Machine-learning estimates, not calculations

1. zinc-blende InP in F-43m, vacancy of P next to interstitial Co: surrogate hybrid DFT (HSE06) E_b (energy cost of separating the pair) for (V_P-Co_i)× from V_P′ + Co_i• 1.15 eV
2. diamond cubic Si in Fd-3m, phosphorus substitutional next to the manganese interstitial: ML-hybrid DFT (HSE06) (remark: shallow levels aren't counted) E(+/0) - E_VBM 0.87 eV